Machine-learning estimates, not calculations

Task: estimate the surrogate HSE06 result for P on O's site next to Sn on Hf's site in hafnon, HfSiO4 (remark: shallow levels aren't counted).
Answer: -1/-3 ionization level above the VBM 5.77 eV

Task: estimate the ML-estimated HSE06 result for the C_Si-Li_i complex in α-quartz SiO2 (P3221) (remark: shallow levels aren't counted).
Answer: transition level above valence band (0/-1) 5.82 eV

Task: estimate the ML-HSE06 result for an In atom occupying a Ga site next to interstitial Mn in zinc-blende GaAs (remark: shallow levels aren't counted).
Answer: ε(+2/+1) − E_V 0.33 eV

Q: What does ML-HSE06 give for a complex of germanium substituting for zinc and phosphorus at a zinc site in wurtzite ZnO (remark: shallow levels aren't counted)?
A: The +2/+1 level, VBM-referenced is 1.99 eV.

Task: estimate the surrogate HSE06 result for an extra Cu atom between lattice sites in the first coordination shell of S at a site normally held by O in bixbyite In2O3 (Ia-3) (remark: shallow levels aren't counted).
Answer: transition level above valence band (+6/+4) 0.19 eV

Task: estimate the estimated HSE06 result for the Cd_La-Sr_La pair in hexagonal La2O3 (remark: shallow levels aren't counted).
Answer: 0/-1 charge-state transition energy above the VBM 0.9 eV

Task: estimate the ML-estimated HSE06 result for one Ca atom in place of a host Zn atom and the As-on-Zn substitution on neighbouring sites in zinc-blende ZnS (remark: shallow levels aren't counted).
Answer: ε(+1/-1) referenced to the valence band edge 2.2 eV

Q: What does surrogate HSE06 give for C at a site normally held by O immediately neighbouring the In_Zr substitutional defect in monoclinic ZrO2 (remark: shallow levels aren't counted)?
A: The transition level above valence band (+3/+2) is 2.98 eV.

Q: What does surrogate HSE06 give for one Co atom in an interstitial position and interstitial Sn side by side in rutile SnO2 (remark: shallow levels aren't counted)?
A: The transition level above valence band (+3/+2) is 2.39 eV.

Q: What does ML-predicted HSE06 give for As on N's site next to Be on B's site in h-BN (P63/mmc) (remark: shallow levels aren't counted)?
A: The location of ε(+1/0) above the valence band edge is 1.8 eV.

Task: estimate the ML-predicted HSE06 result for Se at a site normally held by O directly beside the As-on-O substitution in β-Ga2O3 (C2/m) (remark: shallow levels aren't counted).
Answer: transition level above valence band (+5/+3) 0.93 eV

Q: What does ML-predicted HSE06 give for niobium replacing an aluminum atom next to tungsten substituting for aluminum in zinc-blende AlAs (remark: shallow levels aren't counted)?
A: The position of the 0/-1 level above the VBM is 1.85 eV.